a-Sc0.7Hf0.3O1.65/1L-WSe2 interface
functional: ML-r2SCAN with hybrid band edges
remark: a learned potential made the glass; this method failed a lab check
conduction band discontinuity (Sc0.7Hf0.3O1.65 minus WSe2): 1.90 eV

a-La0.8Ti0.2O1.6/InAs interface
functional: ML-r2SCAN with hybrid band edges
remark: a learned potential made the glass; this method failed a lab check
conduction band discontinuity (La0.8Ti0.2O1.6 minus InAs): 3.40 eV

a-Zr0.8Sm0.2O1.9/InGaP2 interface
functional: ML-r2SCAN with hybrid band edges
remark: a learned potential made the glass; this method failed a lab check; 4f levels left out
conduction band discontinuity (Zr0.8Sm0.2O1.9 minus InGaP2): 1.54 eV

a-TaO1.82N0.45/GaN interface
functional: ML-r2SCAN with hybrid band edges
remark: a learned potential made the glass; this method failed a lab check
conduction band discontinuity (Ta1O1.82N0.45 minus GaN): 0.81 eV

a-HfO1.71P0.19/4H-SiC interface
functional: ML-r2SCAN with hybrid band edges
remark: a learned potential made the glass; this method failed a lab check
conduction band discontinuity (Hf1O1.71P0.19 minus 4H-SiC): 0.90 eV

a-Al0.7Ho0.3O1.29N0.14/4H-SiC interface
functional: ML-r2SCAN with hybrid band edges
remark: a learned potential made the glass; this method failed a lab check; 4f levels left out
conduction band discontinuity (Al0.7Ho0.3O1.29N0.14 minus 4H-SiC): 0.74 eV

a-Y0.7Nb0.3O1.8/Si interface
functional: ML-r2SCAN with hybrid band edges
remark: a learned potential made the glass; this method failed a lab check
conduction band discontinuity (Y0.7Nb0.3O1.8 minus Si): 1.05 eV

a-Sr0.5Ti0.5O0.91N0.39/4H-SiC interface
functional: ML-r2SCAN with hybrid band edges
remark: a learned potential made the glass; this method failed a lab check
conduction band discontinuity (Sr0.5Ti0.5O0.91N0.39 minus 4H-SiC): -0.01 eV

a-Si0.7Ti0.3O2/GaN interface
functional: ML-r2SCAN with hybrid band edges
remark: a learned potential made the glass; this method failed a lab check
conduction band discontinuity (Si0.7Ti0.3O2 minus GaN): 2.10 eV

amorphous Al0.5Zr0.5O1.07N0.46 on GaN
functional: ML-r2SCAN with hybrid band edges
remark: a learned potential made the glass; this method failed a lab check
conduction band discontinuity (Al0.5Zr0.5O1.07N0.46 minus GaN): 1.17 eV

a-Ga0.6Al0.4O1.5/1L-WSe2 interface
functional: ML-r2SCAN with hybrid band edges
remark: a learned potential made the glass; this method failed a lab check
conduction band discontinuity (Ga0.6Al0.4O1.5 minus WSe2): -0.07 eV

a-Ga2Ti2O7/InGaP2 interface
functional: ML-r2SCAN with hybrid band edges
remark: a learned potential made the glass; this method failed a lab check
conduction band discontinuity (Ga2Ti2O7 minus InGaP2): 0.97 eV

amorphous Nb0.5Hf0.5O1.64N0.41 on 4H-SiC
functional: ML-r2SCAN with hybrid band edges
remark: a learned potential made the glass; this method failed a lab check
conduction band discontinuity (Nb0.5Hf0.5O1.64N0.41 minus 4H-SiC): -0.53 eV

a-Ge0.9Dy0.1O1.95/GaN interface
functional: ML-r2SCAN with hybrid band edges
remark: a learned potential made the glass; this method failed a lab check; 4f levels left out
conduction band discontinuity (Ge0.9Dy0.1O1.95 minus GaN): 1.00 eV

a-NbO1.52N0.65/4H-SiC interface
functional: ML-r2SCAN with hybrid band edges
remark: a learned potential made the glass; this method failed a lab check
conduction band discontinuity (Nb1O1.52N0.65 minus 4H-SiC): -0.73 eV

a-B0.7Si0.3O1.65/InGaAs2 interface
functional: ML-r2SCAN with hybrid band edges
remark: a learned potential made the glass; this method failed a lab check
conduction band discontinuity (B0.7Si0.3O1.65 minus InGaAs2): 5.04 eV